At the ML-r²SCAN with hybrid band edges level, 4H-SiC covered by Nd₂Ge₂O₇ (remark: a learned potential made the glass; this method failed a lab check; 4f levels left out) shows an electron barrier of 0.31 eV. At the ML-r²SCAN with hybrid band edges level, amorphous Nb0.7Ca0.3O1.25N0.53 on monolayer MoS2 (remark: a learned potential made the glass; this method failed a lab check) shows an electron barrier of 1.01 eV. According to ML-r²SCAN with hybrid band edges, amorphous Si0.7Ho0.3O1.85 on InGaP2 (remark: a learned potential made the glass; this method failed a lab check; 4f levels left out) has an electron barrier of 3.10 eV. According to ML-r²SCAN with hybrid band edges, amorphous Ti2Dy2O7 on GaN (remark: a learned potential made the glass; this method failed a lab check; 4f levels left out) has an electron barrier of 1.08 eV. At the ML-r²SCAN with hybrid band edges level, Si covered by B₀.₅Si₀.₅O₀.₇N₀.₇ (remark: a learned potential made the glass; this method failed a lab check) shows an electron barrier of 2.93 eV. According to ML-r²SCAN with hybrid band edges, InAlAs₂ covered by Al₀.₆Zr₀.₄O₁.₇ (remark: a learned potential made the glass; this method failed a lab check) has an electron barrier of 1.79 eV. According to ML-r²SCAN with hybrid band edges, amorphous AlTaO4 on 4H-SiC (remark: a learned potential made the glass; this method failed a lab check) has an electron barrier of 0.57 eV. At the ML-r²SCAN with hybrid band edges level, 4H-SiC covered by Ba₀.₉Y₀.₁O₁.₀₅ (remark: a learned potential made the glass; this method failed a lab check) shows an electron barrier of -0.53 eV.